Surrogate-model predictions for real and hypothetical materials:

We ran ML-r2SCAN+rVV10 on Pb(001) on V-ended V3Si(001) (A15 structure) (remark: this method failed a lab check) and found that its ideal work of separation (W_sep) is 2.01 J/m^2.
When tetragonal Ag3LaF6 in I422, tetragonal is calculated with ML-r2SCAN, the m_e* is 0.59 m_e.
When a neutral Ag vacancy in Sr3Ag2Li9 in Immm (Ag-rich) is calculated with ML-r2SCAN, the E_form is 0.81 eV.
When Pm-3m KMgH3(100) on P-3m1 CaCd2Sb2(0001) is calculated with ML-r2SCAN+rVV10 with HSE06 band edges, the valence band offset ΔE_v (positive if lower in CaCd2Sb2) is -2.20 eV.
When diamond(110) contacted by YGa2 is calculated with ML-r2SCAN, the interfacial energy per unit area (γ_int) is 3.90 J/m^2.
When cubic MgLaBaSbO6 in F-43m, cubic is calculated with ML-r2SCAN (remark: without LO-TO splitting), the highest optical phonon frequency at Γ is 738 cm^-1.
We ran ML-r2SCAN+rVV10 on a PbTiO3(110) (Pm-3m)/Ca3PN(100) (Pm-3m) stack (remark: this method failed a lab check) and found that its separation work is 1.64 J/m^2.
When tetragonal CoAu2Sb in P4/mmm, tetragonal is calculated with ML-r2SCAN, the predicted band gap E_g is 0.00 eV.